formula  symmetry  system  theory  surface energy per unit area [J m⁻²]
Rh2LiSi2  P4/mbm  (100) facet  ML-r²SCAN+rVV10  1.65
Au7Pt3Fe3Cd  I4/mmm  (211) facet  ML-DFT-r2SCAN  1.27
CoZrI6  P-31c  (11-24) surface  ML-r²SCAN+rVV10  0.20
FeHfOs2  Fm-3m  (221) facet  ML-r²SCAN+rVV10  3.09
ZrZn2Si3Ag3  Pnma  (101) facet  ML-DFT-r2SCAN  0.95
Lu39Ti19Co2  Pmmm  (011) facet  ML-DFT-r2SCAN  1.36
Bi4AuAg3Ba2  P-4m2  (116) facet  ML-r²SCAN+rVV10  0.66
BSI  Pnma  (210) facet  ML-r²SCAN+rVV10  0.14
lithium gallium ditelluride (LiGaTe2)  I-42d  (110) facet  ML-DFT-r2SCAN  0.34
Al3NbZr2  P4/mmm  (101) facet  ML-DFT-r2SCAN  1.87
Pt3Zr2  I4/mmm  (110) facet  ML-r²SCAN+rVV10  1.78
Ir3Re15Co2Al24Ta4  I4/mmm  (107) facet  ML-DFT-r2SCAN  2.37
Cu2Ti  P6/mmm  (10-12) facet  ML-DFT-r2SCAN  2.05
Ga3Sr2Ge  Pmm2  (012) facet  ML-DFT-r2SCAN  0.84
Au3Cu4KO12  Im-3  (100) facet  ML-DFT-r2SCAN  1.14
BaLu2F8  C2/m  (021) surface  ML-DFT-r2SCAN  0.58